Estimates, from a fitted model

# ML-estimated lattice constant a [Å]; ML-estimated melting point [K]; ML-estimated Debye θ [kelvins]; ML-estimated coefficient of linear thermal expansion [10⁻⁶/K]
Zr0.7Hf0.3STe (No. 164) is 3.894 1597 210 13
Ca0.9Fe0.1S (No. 225) is 8.72 1984 410 13
TaCoSi0.24Ge0.76 (No. 194) is 6.049 1852 400 9
Ba0.6Sr0.4Si (No. 198) is 7.25 1397 260 14
Pb2CaGe2O7 (P-421m) is 8.58 1279 280 10
TiC0.09N0.91 (No. 225) is 4.597 3085 870 9
Cr2BaP2 (No. 139) is 3.810 1731 350 13
Mn0.8Cd3.2N (Pm-3m) is 4.341 934 230 17
Ir8In9Er26 (No. 127) is 10.49 1477 200 12
AgLa3GeS7 (No. 173) is 10.39 1551 280 11
Ba3Ta6Si4S26 (P-62m) is 9.95 1480 250 11
Pb2Sc0.2Nb1.8O6 (No. 160) is 5.670 1390 300 7.9
HoSeO4 (No. 141) is 7.13 1583 380 9
Ca3Tl13Sn2 (R-3m) is 5.071 735 120 25
Nd2Fe14.49Cr2.51C0.71 (No. 166) is 7.97 1467 360 11
CeAg3Sb2 (No. 164) is 4.654 1262 180 19